As for Ga3Re7 [P63mc], its ML-estimated Debye temperature is 314 kelvins.
As for LiK3S2, its ML-estimated Debye temperature is 321 kelvins.